Machine-learning estimates, not calculations

body-centered cubic W (110) deposited on cubic BaF₂ (110) by estimated r2SCAN+rVV10 (remark: this method failed a lab check: work of separation) -> work of separation 0.6 J m⁻²
cubic Laves phase YRh₂ (100) deposited on orthorhombic Y₃TaO₇ (010) by estimated r2SCAN+rVV10 (remark: this method failed a lab check: work of separation) -> work of separation 2.38 J m⁻²
I41/amd Sn(110) on P63mc ZnO(10-10) by estimated r2SCAN+rVV10 (remark: this method failed a lab check: work of separation) -> work of separation 1.01 J m⁻²
hexagonal Hf₅Ge₃ (10-10) deposited on tetragonal TaMoN (001) by estimated r2SCAN+rVV10 -> work of separation 3.13 J m⁻²
cubic Ca (111) deposited on tetragonal AgAlSe₂ (110) by estimated r2SCAN+rVV10 (remark: this method failed a lab check: work of separation) -> work of separation 1.52 J m⁻²
TiSi₂ (001) (Fddd) deposited on NaCl-type PaN (100) by estimated r2SCAN+rVV10 -> work of separation 2.44 J m⁻²
film of Au (001) on rutile-type ZnF₂ (100) by estimated r2SCAN+rVV10 (remark: this method has passed no lab check, and failed one on pairs that react) -> work of separation 0.42 J m⁻²
film of Pb (001) on Si-terminated X1 oxyorthosilicate-type La₂SiO₅ (010) by estimated r2SCAN+rVV10 (remark: this method failed a lab check: a work of adhesion's change between two substrates) -> work of separation 0.41 J m⁻²